the PbSnxTi1−xO3 (x = 0.75)/SrxPb1−xHfO3 (x = 0.5) interface (substrate: SrTiO3(001)) was studied in an ML model of a dielectric-dependent hybrid + SOC (remark: this method failed a lab check), where its hole barrier from PbSn0.75Ti0.25O3 into Sr0.5Pb0.5HfO3 equals -0.18 eV.
Within ML-r2SCAN+rVV10, amorphous Si55Y27B18 oxynitride with 35% N (remark: a learned potential made the glass) is found to have a formation energy per atom of -2.44 eV atom⁻¹.
Within ML-r2SCAN with HSE06's shift, amorphous La64Hf22Cu14 oxide (remark: a learned potential made the glass; this method failed a lab check) is found to have a predicted Tauc optical gap of 4.34 eV.
Within an ML model of a learned potential, amorphous Sb80Al20 oxynitride with 32% N is found to have a volumetric mass density of 4.95 g/cm3.
The H interstitial in calcium zirconate (Pnma, no. 62) was studied in an ML model of the study of a defect (r2SCAN, against HSE06's band edges) (remark: further charges may be stable), where its defect formation energy E_f (EF at midgap, most favorable chemical potentials) equals 0.75 eV.
LiCa3RuO6 (R-3c) was studied in ML-r²SCAN, where its conduction-band effective mass equals 5.5 m₀.
Pnma Mg2SiO4(010) on I41/amd ScVO4(101) was studied in ML-r2SCAN+rVV10 with HSE06 band edges, where its hole barrier from Mg2SiO4 into ScVO4 equals 0.07 eV.
Ba2CaO15Ti6 (P1, no. 1) was studied in ML-GGA-PBEsol, where its modulus of elasticity in shear equals 57 GPa.